Estimated by a model fitted to DFT

crystal & theory & ideal work of separation [J m⁻²] \\
\hline
ZrSi(001) [Cmcm] on PtSe$_2$(0001) [P$\bar{3}$m1] & ML-predicted r2SCAN+rVV10 & 1.23 \\